# Values estimated by a neural network for materials that may not exist (not first-principles results)

tetragonal Ba9Ni4PtSr3Zn14 (I4mm, No. 107) | ML-DFT-r2SCAN | density 5.51 g/cm³
triclinic C4H16I3ThO4 (P-1, No. 2) | ML-r2SCAN+rVV10 | net magnetic moment 0.000 μB per atom
non-crystalline Ge30Sb19Se51 | ML-r2SCAN+rVV10 (remark: a learned potential made the glass) | mean bond length 2.541 Å
orthorhombic CuO3S (Pnma, No. 62) | ML-DFT-HSE06 | reflectance below the gap 0.098
rhombohedral BaMo2O8Rb2 (R-3m, No. 166) | ML-DFT-HSE06 | birefringence 0.014
monoclinic Al2Be4CuLaLi2Te10 (Pc, No. 7) | ML-DFT-r2SCAN | vibrational free energy (200 K) 10.9 meV/atom
monoclinic Cl6K2Th (C2/c, No. 15) | ML-r2SCAN+rVV10 | hole density of states mass 5.8 m_e
hexagonal CO5PaRb (P63/mmc, No. 194) | ML-DFT-r2SCAN | hole density of states mass 3.9 m_e
monoclinic Cl2MnSe (P21/c, No. 14), (100) facet | ML-DFT-r2SCAN | filled surface states above valence top 0.201 eV
monoclinic KNa2O9Ta3 (P21, No. 4) | ML-r2SCAN shifted to the HSE06 gap | birefringence at long wavelengths 0.0264
monoclinic GaHo4PS2 (P2/m, No. 10) | ML-DFT-r2SCAN | elastic constant (C44) 71.4 GPa
Ca2Y8Co6PPd8 (P4/mmm) | ML-DFT-r2SCAN | interband ε2 (1.25 eV) 26.3
cubic Hf6SbW (Pm-3, No. 200) | ML-DFT-r2SCAN | plasmonic quality −ε1/ε2 at 633 nm 0.13
hexagonal FeMg2Tm6 (P-62m, No. 189) | ML-r2SCAN+rVV10 | unscreened plasma energy of free electrons 2.09 eV
tetragonal Ba2Ca4Ga3Sn (P-4m2, No. 115) | ML-DFT-r2SCAN | elastic constant (C12) 18 GPa
rhombohedral As6Mg4Si3Te (R3, No. 146) | ML-DFT-r2SCAN | vibrational free energy (298 K) -6 meV/atom
monoclinic CaAl2Si3O10·2H2O (Cc, No. 9) | ML-r2SCAN shifted to the HSE06 gap | efficiency of an ideal solar cell 0.5 μm thick by direct absorption 0.0 %
rhombohedral NiO13Te6 (R-3, No. 148), calculated at 300 K | ML-r2SCAN+U | tunnelling percent of conductivity 27.9
Ra2LaCu2NbO8 (I4/mcm) | ML-DFT-r2SCAN | electron mass (along c) 9.5 m_e
triclinic Ca4O17Pt2Sn4Zn2 (P-1, No. 2), calculated at 300 K | ML-DFT-r2SCAN | lattice thermal diffusivity 1.50 mm²/s
hexagonal Ba6C9Nb6Rh2 (P-6m2, No. 187) | ML-DFT-r2SCAN | Debye temperature 322 K
orthorhombic AgPd3Sc6 (Cmc21, No. 36) | ML-DFT-r2SCAN | net magnetic moment 0.031 μB per atom
orthorhombic Ir5SnW4 (Pmmm, No. 47) | ML-DFT-r2SCAN | least unscreened plasma energy over polarisations 3.32 eV
cubic IrO5Ru (Ia-3, No. 206) | ML-r2SCAN+rVV10 | Young's modulus 266 GPa